CaAu2(SO4)4 (space group C2/m, no. 12), temp. 300 K; ML-r2SCAN; lattice contribution to thermal conductivity in the isotopically pure limit 2.02 W/(m K)
PbO (lead(II) oxide) (space group Pnma, no. 62), temp. 300 K; ML-r2SCAN+rVV10; lattice contribution to thermal conductivity in the isotopically pure limit 3.9 W/(m K)
Ag8Cd4ZrSi3S16 (space group I-4m2, no. 119), temp. 300 K; ML-r2SCAN; lattice contribution to thermal conductivity in the isotopically pure limit 0.41 W/(m K)
YAl4N5 (space group P21), at 300 K; ML-r2SCAN; lattice contribution to thermal conductivity in the isotopically pure limit 23.7 W/(m K)
Al5SnAs3Te (space group Cm, no. 8); ML-r2SCAN; κ_L (avg., isotopically pure, 300 K, r2SCAN-BTE) 23.5 W/(m K)
AcAl5TlN7 (space group Cm, no. 8); ML-r2SCAN; κ_L (avg., isotopically pure, 300 K, r2SCAN-BTE) 14.7 W/(m K)
KSnO(PO4) (space group Pna21), temperature: 300; ML-r2SCAN; κ_L (avg., isotopically pure, 300 K, r2SCAN-BTE) 1.47 W/(m K)
Ag2HgS2 (space group P2_1/c, no. 14); ML-r2SCAN+rVV10; κ_L (avg., isotopically pure, 300 K, r2SCAN-BTE) 0.48 W/(m K)